Calculated results with some random noise added

## m-HfO2, Nb on Hf's site next to a vacancy of O
approximate HSE06 results
binding energy (positive if they attract) (Nb_Hf(-1) + v_O(-1) → Nb_Hf–v_O(-2)): 0.81 eV

## GaN, interstitial Co, q = +1, wurtzite, unpaired electrons: 2
approximate r2SCAN results
long-range migration barrier (within the (0 0 1) plane): 1.07 eV

## 4H-SiC, Sc substituting for Si adjacent to the F interstitial
approximate HSE06 results
thermodynamic 0/-2 level above the valence band: 1.76 eV

## HfZrO4 (space group Pc), H at an interstitial site and Mg occupying one Hf site side by side, an ordered alloy
approximate HSE06 results
E(-1/-3) − E_VBM: 4.6 eV